* orthorhombic magnesium nickel manganese oxide MgNiMnO4 (Pmma): ML-DFT (r2SCAN) predicted direct-gap volume deformation potential a_V -0.95 eV
* triclinic Au5BrGe2H6N5 (P-1): ML-r²SCAN+rVV10 predicted direct-gap volume deformation potential a_V 2.05 eV
* monoclinic strontium scandium tantalum nitride Sr2ScTaN4 (P2/m): ML-DFT (r2SCAN) predicted direct-gap volume deformation potential a_V 1.49 eV
* rhombohedral strontium zinc platinum oxide Sr3ZnPtO6 (R-3c): ML-DFT (r2SCAN) predicted direct-gap volume deformation potential a_V -2.11 eV
* triclinic As2S4Sb (P1): ML-r²SCAN+rVV10 predicted direct-gap volume deformation potential a_V 1.85 eV
* Li9ScGa3AgS11 (Pnma): ML-DFT (r2SCAN) predicted direct-gap volume deformation potential a_V 1.07 eV
* orthorhombic BrClFIn (I212121): ML-r²SCAN+rVV10 predicted direct-gap volume deformation potential a_V 0.22 eV
* C14H14Se12O6Co (P-1): ML-r²SCAN+rVV10 predicted direct-gap volume deformation potential a_V 0.36 eV
* monoclinic AlGaMnS2Se2 (C2/m): ML-r²SCAN+rVV10 predicted direct-gap volume deformation potential a_V 1.47 eV
* orthorhombic sodium lithium tin phosphide Na2LiSn3P3 (Pmc21): ML-r²SCAN+rVV10 predicted direct-gap volume deformation potential a_V 0.31 eV
* triclinic HfO6S5Sr2Y2Zn4 (P1): ML-DFT (r2SCAN) predicted direct-gap volume deformation potential a_V -2.72 eV
* rhombohedral Au2F2SSe (R3): ML-r²SCAN+rVV10 predicted direct-gap volume deformation potential a_V 1.07 eV
* monoclinic Ag8Co3Cr2F29Sc3 (P21/m): ML-r²SCAN+U predicted direct-gap volume deformation potential a_V 0.64 eV
* LaHgPO (P4/nmm): ML-DFT (r2SCAN) predicted direct-gap volume deformation potential a_V -0.64 eV
* monoclinic zinc manganese fluoride ZnMn2F6 (C2/m): ML-r²SCAN+U predicted direct-gap volume deformation potential a_V 0.12 eV
* Mo2B2O9 (P21/c): ML-DFT (r2SCAN) predicted direct-gap volume deformation potential a_V 0.20 eV
* Ga3O4 (C2/c): ML-DFT (r2SCAN) predicted direct-gap volume deformation potential a_V -3.75 eV
* monoclinic KLuO7P2 (P21/c): ML-DFT (r2SCAN) predicted direct-gap volume deformation potential a_V -2.97 eV
* C8Sb20Se2Si2 (P-1): ML-r²SCAN+rVV10 predicted direct-gap volume deformation potential a_V 2.21 eV
* CuAu2O4 (I41/a): ML-DFT (r2SCAN) predicted direct-gap volume deformation potential a_V -0.97 eV
* orthorhombic cadmium nickel fluoride CdNiF4 (Cmmm): ML-r²SCAN+U predicted direct-gap volume deformation potential a_V -1.39 eV
* triclinic Gd2O7Si2 (P-1): ML-DFT (r2SCAN) predicted direct-gap volume deformation potential a_V -4.65 eV
* rhombohedral Al3AsBe3O19Zn9 (R3m): ML-DFT (r2SCAN) predicted direct-gap volume deformation potential a_V -3.59 eV